Note: every value here is a machine-learned estimate of the named method's result; none was calculated or measured. Some random noise has been added.

The value we adopt for the ML-predicted HSE06 association energy for neutral defects (energy released on pairing) of the Ag-Zn pair (Ag_i–Zn_i) in zinc-blende SiGe (atomically ordered alloy) is 0.88 eV.
The ML-predicted HSE06 result for the binding energy E_b (energy cost of separating the pair) for neutral defects of Hf on Ge's site next to In on Ge's site in zinc-blende SiGe (F-43m, an ordered alloy) is 0.8 eV.
Result for the (La$_{Ge}$–Ni$_{Ge}$) defect complex in zinc-blende SiGe (ordered alloy phase), ML-predicted HSE06 level, E$_b$ for neutral pair from neutral constituents (positive = bound): 1.1 eV.
The value we adopt for the ML-predicted HSE06 interstitial trapping energy of a cluster of two Zn substituted next to a vacancy in diamond cubic silicon with interstitial Ti attached (remark: all defects neutral) is 2.5 eV.
The short answer is that the ML-predicted HSE06 binding energy of the complex (positive means attraction) for neutral defects for the Sb_Si–Na_Si pair in zinc-blende Si₀.₅Ge₀.₅ (F4̄3m, ordered alloy) is 1.2 eV.
If ML-predicted HSE06 is used for a pair made of the niobium interstitial and the hydrogen interstitial in zinc-blende SiGe (F-43m, #216, alloy in an ordered configuration), the resulting E_b for neutral pair from neutral constituents (energy cost of separating the pair) is 1.2 eV.
When Zn on Ge's site next to interstitial Nb in diamond-cubic Ge (Fd-3m) is treated with ML-predicted HSE06, the association energy for neutral pair from neutral constituents (energy cost of separating the pair) is 1.88 eV.
ML-predicted HSE06 predicts the total complex binding energy (summed formation energies of the neutral constituents minus that of the neutral cluster) for the dopant-decorated vacancy In2SbV in diamond cubic Si (Fd-3m) to be about 5.0 eV.
In ML-predicted HSE06, the binding energy (positive if they attract) (between neutral defects) associated with a complex of a missing Ge atom and Sc incorporated on the Ge sublattice in zinc blende SiGe (ordered alloy) is 2.6 eV.
The ML-predicted HSE06 data give the stepwise interstitial binding energy for the complex formed when interstitial F joins the Be3V complex in diamond cubic Si (remark: all defects neutral) as 3.4 eV.
For H_i–Zn_i in silicon, the E_bind (positive if bound) for neutral defects at the ML-predicted HSE06 level of theory is 0.9 eV.
